These calculated values have been blurred a little, so none is exact.

The approximate DFT (r2SCAN) functional places the segregation energy E_seg from the In0.25Ga0.75N interior for arsenic occupying the nitrogen site at the boundary between the In0.25Ga0.75N layer and the underlying GaN(0001) (2.85×10¹⁴ cm⁻²) at -0.16 eV.
Q: What is the approximate DFT (r2SCAN) segregation energy E_seg from the Si0.75Ge0.25 interior for N incorporated on Ge or Si sites at the boundary between the Si0.75Ge0.25 layer and the underlying Si(001) (0.84×10¹⁴ cm⁻²) (remark: another sort of site lies lower; the alloy is an ordered stand-in; a nearly equal site gives another shift)? A: about 0.0 eV.
Next is the Si-on-Si0.75Ge0.25(001) heterojunction with Be incorporated on an interfacial Ge or Si lattice site (1.66×10¹⁴ cm⁻²) (remark: the alloy is an ordered stand-in), where approximate DFT (r2SCAN) puts the segregation energy E_seg from the Si0.75Ge0.25 interior at 0.01 eV.
Approximate DFT (r2SCAN) | oxygen occupying the nitrogen site at the boundary between the Al0.25Ga0.75N layer and the underlying GaN(0001) (2.85×10¹⁴ cm⁻²) | segregation energy E_seg from the GaN interior | 0.12 eV
In approximate DFT (r2SCAN), the segregation energy E_seg from the Al0.25Ga0.75N interior associated with Ge incorporated on Al or Ga sites at the Al0.25Ga0.75N/GaN(0001) heterojunction interface (0.95×10¹⁴ cm⁻²) is about -0.10 eV.
The predicted segregation energy E_seg from the Si0.5Ge0.5 interior for interstitial O at the Si0.5Ge0.5/Si(001) interface (0.84×10¹⁴ cm⁻²) (remark: the alloy is an ordered stand-in), using approximate DFT (r2SCAN), is 0.06 eV.
The short answer is that the approximate DFT (r2SCAN) segregation energy E_seg from the Al0.25Ga0.75N interior for As in place of N at the interface of Al0.25Ga0.75N on GaN(0001) (2.85×10¹⁴ per cm²) is -0.38 eV.
Checked the approximate hybrid DFT (HSE06) segregation energy E_seg from the In0.5Ga0.5As interior for In0.5Al0.5As on In0.5Ga0.5As(001) with H incorporated interstitially at the interface (1.44×10¹⁴ cm⁻²) and got about 0.02 eV.
Result for Al0.5Ga0.5As on GaAs(001) with Cu incorporated interstitially at the interface (0.78×10¹⁴ cm⁻²), approximate DFT (r2SCAN) level, segregation energy E_seg from the GaAs interior: about -0.1 eV.
The approximate DFT (r2SCAN) prediction for the energy change on moving the impurity from bulk silicon to the interface of substitutional In on Ge or Si sites at the Ge/Si(110) interface (1.59×10¹⁴ cm⁻²) is about -0.29 eV.
The approximate DFT (r2SCAN) result for the segregation energy E_seg from the Si0.75Ge0.25 interior of interstitial Cu at the Si0.75Ge0.25/Si(001) interface (0.84×10¹⁴ cm⁻²) (remark: the alloy is an ordered stand-in) is -0.06 eV.
Applied to interstitial chlorine at the interface of germanium grown on (110)-oriented silicon (0.8×10¹⁴ cm⁻²) (remark: another sort of site lies lower), approximate DFT (r2SCAN) gives the energy change on moving the impurity from bulk silicon to the interface as -0.26 eV.
Within approximate hybrid DFT (HSE06), the segregation energy E_seg from the Si0.5Ge0.5 interior for interstitial H at the Si0.5Ge0.5/Si(110) interface (1.19×10¹⁴ cm⁻²) (remark: the alloy is an ordered stand-in) comes to 0.0 eV.
